Surrogate-model predictions

Formula & Functional & Remark & Interface separation energy [J m⁻²] \\
\hline
tetragonal MoO$_2$(101)/D0a TaNi$_3$(100) interface & ML-r2SCAN+rVV10 & - & 3.1 \\
Fm-3m TbAs(100) on Pm-3m CuAu3(110) & ML-r2SCAN+rVV10 & - & 1.7 \\
tetragonal Co$_2$B(211)/α2-Ti$_3$Al(10$\bar{1}$0) interface & ML-r2SCAN+rVV10 & - & 4.8 \\
fcc Au(111)/orthorhombic Cu$_3$Sn(100) interface & ML-r2SCAN+rVV10 & - & 2.5 \\
Pm-3m ScRh3(100) on R-3m TlSbTe2(0001) & ML-r2SCAN+rVV10 & this method failed a lab check: work of separation & 1.5 \\
tetragonal WB(001)/orthorhombic CaSc$_2$O$_4$(100) interface & ML-r2SCAN+rVV10 & this method failed a lab check: work of separation & 0.8 \\
cubic ScPd$_3$(100)/rhombohedral Ca$_2$AsI(10$\bar{1}$4) interface & ML-r2SCAN+rVV10 & this method failed a lab check: work of separation & 1.5 \\
orthorhombic Zr$_3$AlN(001)/trigonal CaMg$_2$As$_2$(0001) interface & ML-r2SCAN+rVV10 & this method failed a lab check: work of separation & 1.4 \\
D03 LaMg$_3$(100)/cementite-type Cr$_3$C(011) interface & ML-r2SCAN+rVV10 & - & 3 \\
tetragonal Mo$_3$B$_2$(201)/rhombohedral B$_6$As(10$\bar{1}$1) interface & ML-r2SCAN+rVV10 & this method failed a lab check: work of separation & 3.4 \\
Fm-3m NdSe(100) on Fm-3m LaS(100) & ML-r2SCAN+rVV10 & - & 1.5 \\
tetragonal TiAl(001)/cubic InP(100) interface & ML-r2SCAN+rVV10 & this method failed a lab check: work of separation & 3.8 \\
Pm-3m YAg(110) on Cmcm NiB(110) & ML-r2SCAN+rVV10 & - & 3.5 \\
orthorhombic CaSO$_4$(010)/sillenite Bi$_{12}$GeO$_{20}$(100) interface & ML-r2SCAN+rVV10 & - & 0.5 \\
AuCu3-type TmIn$_3$(111)/cubic Cs$_2$TeBr$_6$(111) interface & ML-r2SCAN+rVV10 & this method failed a lab check: work of separation & 0.7 \\
L12 ThRh$_3$(100)/rhombohedral NiS(10$\bar{1}$1) interface & ML-r2SCAN+rVV10 & - & 3.6 \\
tetragonal TiSb$_2$(101)/tetragonal BaWO$_4$(101) interface & ML-r2SCAN+rVV10 & this method failed a lab check: work of separation & 0.7 \\
orthorhombic NbB(111)/tetragonal RbAgO(110) interface & ML-r2SCAN+rVV10 & this method failed a lab check: work of separation & 2 \\
hexagonal NbSi$_2$(0001)/cubic ZrIr$_3$(100) interface & ML-r2SCAN+rVV10 & - & 5.4 \\
Fd-3m PrMg2(111) on P63/mmc Ru(0001) & ML-r2SCAN+rVV10 & - & 3.6 \\
cubic LaS(100)/cubic RbH(110) interface & ML-r2SCAN+rVV10 & this method failed a lab check: work of separation & 0.5 \\
fcc Au(111)/cubic ZnAl$_2$O$_4$(111) interface & ML-r2SCAN+rVV10 & this method failed a lab check: work of separation & 1.7 \\
orthorhombic Ru$_2$Si(001)/orthorhombic NiGe(101) interface & ML-r2SCAN+rVV10 & - & 3.4 \\
4H SiC(0001)B/hexagonal MoTe$_2$(0001) interface & ML-r2SCAN+rVV10 & - & 0.6 \\
orthorhombic BaPbO$_3$(001)/cubic Rb$_2$Te(110) interface & ML-r2SCAN+rVV10 & - & 1.1 \\
Fm-3m Cu(100) on Cmcm YSi(111) & ML-r2SCAN+rVV10 & - & 2.4 \\
corundum-type Mg$_4$Nb$_2$O$_9$(0001)/hexagonal WSe$_2$(0001) interface & ML-r2SCAN+rVV10 & - & 0.5 \\
Cmcm Sr3Sn2O7(100) on P4/nmm PrSF(001) & ML-r2SCAN+rVV10 & - & 0.9 \\
tetragonal TaAs(103)/tetragonal MnPd(110) interface & ML-r2SCAN+rVV10 & - & 2.7 \\
M-LiTa$_3$O$_8$(110)/antifluorite Li$_2$O(111) interface & ML-r2SCAN+rVV10 & - & 0.4 \\
L10 MnPt(001)/defect chalcopyrite ZnAl$_2$Se$_4$(100) interface & ML-r2SCAN+rVV10 & this method failed a lab check: work of separation & 1.5 \\
Pm-3m TiTc(100) on Pm-3m TiRu(100) & ML-r2SCAN+rVV10 & - & 7.6 \\